Estimates for ideal, clean interfaces

formula, theory, remark, ideal work of separation [J/m2]
cubic Ir(110) deposited on oP10-CrB4(100), ML-predicted r2SCAN+rVV10, -, 5.23
P4132 Mo3Al2C(110) on Pm-3m CoAl(110), ML-predicted r2SCAN+rVV10, -, 3.8
Sc(0001) on Sn-ended SrSnO3(010) (orthorhombic perovskite structure), ML-predicted r2SCAN+rVV10, this method failed a lab check: a work of adhesion's change between two substrates, 5.75
H-phase Ti2AlN(0001) deposited on cubic BaNbO3(111), ML-predicted r2SCAN+rVV10, -, 2.86
P63/mmc NbSe2(0001) on Fd-3m PrMg2(111), ML-predicted r2SCAN+rVV10, -, 2.2
P6/mmm LaGa2(10-12) on Pnnm CaCl2(100), ML-predicted r2SCAN+rVV10, this method failed a lab check: work of separation, 0.7
cubic LaPd3(111) deposited on cubic VN(100), ML-predicted r2SCAN+rVV10, -, 1.85
trigonal Ti6O(0001) deposited on 413 MAX phase AlTi4N3(0001), ML-predicted r2SCAN+rVV10, -, 4.8
C15 PrPt2(110) deposited on cubic MgAu(110), ML-predicted r2SCAN+rVV10, -, 2.4
cubic Fe4N(111) deposited on hexagonal ZrB2(0001), ML-predicted r2SCAN+rVV10, -, 5.52
zircon-type TaBO4(100) deposited on α-Li2O(111), ML-predicted r2SCAN+rVV10, -, 1.53
Pm-3n Mo3Ge(111) on Im-3m Na(110), ML-predicted r2SCAN+rVV10, -, 1.46
body-centered cubic Mo(110) deposited on orthorhombic RuB2(110), ML-predicted r2SCAN+rVV10, -, 5.03
film of Pt(111) on Ta-terminated 211 MAX-type Ta2AlC(0001), ML-predicted r2SCAN+rVV10, "this method has passed no lab check, and failed one on pairs that react", 6.01
orthorhombic FeB(210) deposited on monoclinic CoGe(001), ML-predicted r2SCAN+rVV10, -, 3.48
orthorhombic Ba5Sb4(100) deposited on cubic PbTiO3(100), ML-predicted r2SCAN+rVV10, -, 1.22
monoclinic Pd7Se2(001) deposited on rhombohedral La2GeI2(0001), ML-predicted r2SCAN+rVV10, this method failed a lab check: work of separation, 0.48
film of Al(111) on V-terminated A15-type V3Si(001), ML-predicted r2SCAN+rVV10, "this method has passed no lab check, and failed one on pairs that react", 3.3
orthorhombic TiGe2(001) deposited on trigonal BaMg2Sb2(0001), ML-predicted r2SCAN+rVV10, this method failed a lab check: work of separation, 1.48
SiC(100) (F-43m) deposited on NaCl-type NaI(110), ML-predicted r2SCAN+rVV10, -, 0.68
Im-3m Na(110) on P63mc ZnS(10-10) [4H polytype], ML-predicted r2SCAN+rVV10, this method failed a lab check: work of separation, 0.81
orthorhombic K2Se3(100) deposited on monoclinic ZrSe3(001), ML-predicted r2SCAN+rVV10, -, 0.25
rhombohedral Ti2O3(0001) deposited on orthorhombic GdAlO3(110), ML-predicted r2SCAN+rVV10, this method failed a lab check: work of separation, 2.5
skutterudite IrAs3(110) deposited on NaCl-type LiI(110), ML-predicted r2SCAN+rVV10, -, 0.76
cementite-type Cr3C(011) deposited on orthorhombic ScSi(111), ML-predicted r2SCAN+rVV10, -, 3.92
film of Pt3Sn(111) on Fe2P-type Pd2Si(0001), ML-predicted r2SCAN+rVV10, "this method has passed no lab check, and failed one on pairs that react", 2.89
Pm-3m MgAu(110) on Fd-3m CoAl2O4(110), ML-predicted r2SCAN+rVV10, this method failed a lab check: work of separation, 1.51
rhombohedral NaInS2(10-11) deposited on 4H-CdBr2(0001), ML-predicted r2SCAN+rVV10, -, 0.21
orthorhombic VB(111) deposited on rhombohedral YOF(0001), ML-predicted r2SCAN+rVV10, this method failed a lab check: work of separation, 0.74
orthorhombic Sb2S3(101) deposited on tetragonal BaMoO4(112), ML-predicted r2SCAN+rVV10, -, 0.35
Fm-3m NiSi2(110) on P-31m Ta2N(10-10), ML-predicted r2SCAN+rVV10, -, 3.03
Fm-3m YB12(110) on Pnma CoB(001), ML-predicted r2SCAN+rVV10, -, 4.21